Machine-learning estimates, not calculations

Cmcm KCuO$_2$(010)/Fm-3m Na$_2$O(111) stack / ML-estimated r2SCAN+rVV10 / separation work: 0.53 J m-2
Fd-3m ZrW$_2$(100)/Pm-3n Nb$_3$Sn(110) stack / ML-estimated r2SCAN+rVV10 / separation work: 5.78 J m-2
Cmcm ZrSi(001) on R-3m YOF(01-12) / ML-estimated r2SCAN+rVV10 (remark: this method failed a lab check: work of separation) / separation work: 1.17 J m-2
Fm-3m Ag(100)/I4/mcm TlInSe$_2$(211) stack / ML-estimated r2SCAN+rVV10 (remark: this method failed a lab check: work of separation) / separation work: 0.94 J m-2
R-3m LiPb(10-11)/F-43m AlP(110) stack / ML-estimated r2SCAN+rVV10 (remark: this method failed a lab check: work of separation) / separation work: 0.94 J m-2
Cmmm BiTi8O7(010) on Pm-3m TmMg(110) / ML-estimated r2SCAN+rVV10 / separation work: 2.3 J m-2
Fm-3m Ir(100)/I4/m Nb$_4$N$_5$(100) stack / ML-estimated r2SCAN+rVV10 / separation work: 3.81 J m-2
Cmcm SrSn(010) on P4/mmm NbRu(101) / ML-estimated r2SCAN+rVV10 / separation work: 2 J m-2
C2/c LiTa$_3$O$_8$(110)/Pm-3m Sr$_3$BiN(110) stack / ML-estimated r2SCAN+rVV10 / separation work: 1.23 J m-2
film of Ag(111) on B$_2$O$_3$(01−11) / ML-estimated r2SCAN+rVV10 (remark: this method failed a lab check: a work of adhesion's change between two substrates) / ideal work of separation (W$_{sep}$): 0.34 J m-2
Pm-3m VTc(111)/R-3 Mo$_3$Te$_4$(10-11) stack / ML-estimated r2SCAN+rVV10 / separation work: 2.39 J m-2
C2/m TaSb$_2$(10-1)/Cmcm CaPtO$_3$(010) stack / ML-estimated r2SCAN+rVV10 (remark: this method failed a lab check: work of separation) / separation work: 1.04 J m-2